Surrogate-model predictions

SnO in P4/nmm, C on the O site paired with a O vacancy in the 0 charge state, tetragonal; estimated r2SCAN; migration barrier: 1.56 eV
polar orthorhombic HfO2, first-neighbour pair formed by substitutional P on the Hf site and Cr at an interstitial site; ML-predicted HSE06; binding energy of the complex formed via P_Hf(0) + Cr_i(0) → P_Hf–Cr_i(0): 1.81 eV
SiO2 in P3221, Al interstitial in the -1 charge state, α-quartz; ML-estimated r2SCAN; hopping barrier for long-range diffusion: 1.51 eV
GaSb-I, calcium substituting for gallium paired with a gallium interstitial; ML-predicted HSE06; defect-pair binding energy for Ca_Ga(-1) + Ga_i(+3) → Ca_Ga–Ga_i(+2): 1.08 eV
bixbyite In2O3 in Ia-3, complex of the F-on-O substitution and one P atom in place of a host O atom at nearest-neighbour separation; ML-predicted HSE06; binding energy (positive if they attract) (between neutral defects): 1.24 eV
zinc-blende GaAs, nearest-neighbor pair of P on the As site and Ga substituting for As; surrogate HSE06 (remark: shallow levels aren't counted); transition level above valence band (-1/-2): 0.78 eV
Al2O3, interstitial N [-1], corundum; ML-estimated r2SCAN; migration barrier: 1.76 eV
monoclinic ZrO2, As_Zr with a neighbouring V_Zr carrying total charge -3; surrogate r2SCAN; migration enthalpy: 3.42 eV